Machine-learning estimates, not calculations

surrogate HSE06 run on wurtzite AlN, B on Al's site next to Ni on Al's site (remark: shallow levels aren't counted) finished: transition level above valence band (+1/0) = 0.69 eV
ML-estimated HSE06 run on 4H-SiC in P63mc, one Au atom in place of a host Si atom next to interstitial H (remark: shallow levels aren't counted) finished: transition level above valence band (+1/0) = 0.17 eV
ML-estimated HSE06 run on wurtzite GaN, complex of substitutional arsenic on the nitrogen sublattice and a nickel atom occupying a gallium site (remark: shallow levels aren't counted) finished: 0/-1 charge-state transition energy above the VBM = 1.53 eV
estimated HSE06 run on monoclinic HfO2, complex of substitutional Li on the Hf sublattice and a Cu interstitial (remark: shallow levels aren't counted) finished: +2/+1 level relative to the VBM = 0.74 eV